Estimates, from a fitted model

# ML-estimated energy gap [electron-volts]; ML-estimated Youngs modulus [gigapascals]
FeGa2.83Al0.17: 0.40 173
SrY6In4S16: 2.26 75
Te0.1S0.9: 2.27 18.9
ZnHgO2: 2.40 60
Er2I9Rb3 (P6_3/mmc, No. 194): 3.55 16.3
Cs4S4Sn: 3.06 17.2
La2Na2O10Ru3: 0.39 145
Br3CuRb: 1.73 18.9